Compound  Space group  Functional  Estimated band gap [eV]
Sr6Be2Nb3GeB2  Immm  ML-r2SCAN  0.00
Y2MgWO6  Pmmn  ML-r2SCAN+U  1.82
K3AsS4 (potassium thioarsenate)  P-4  ML-r2SCAN  2.41
ScPd5Si  P4/mmm  ML-PBEsol  0.00
Cs2AgGdCl6  Fm-3m  ML-r2SCAN+rVV10  3.32
KNpTaO6  Imma  ML-r2SCAN  1.74
Sr3Mn2O6  R-3c  ML-r2SCAN+U  2.17
Ti4Ta2C3P3  C2/c  ML-r2SCAN  0.00